Compound	Symmetry	Case	Method	Specific surface energy [J/m^2]
AuScTaO	P3m1, trigonal	(10-12) surface plane	ML-r2SCAN	1.38
Zr36SiO36	Cm, monoclinic	(010) surface plane	ML-PBEsol	1.87